crystal & space group & method & result \\
\hline
Ba$_{2}$Cu$_{2}$NiF$_{12}$ & P-1 & ML-HSE06 & high-frequency dielectric constant 3.48 \\
CsBi$_{2}$CuS$_{4}$ & Cmc2$_{1}$ & ML-r2SCAN & electronic contribution to the dielectric constant from r2SCAN 9.8 \\
magnesium indium telluride & P-3m1 & ML-HSE06 & high-frequency dielectric constant 7.79 \\
Ba$_{12}$I$_{5}$F$_{19}$ & I4$_{1}$/amd & ML-r2SCAN & high-frequency dielectric constant 2.86 \\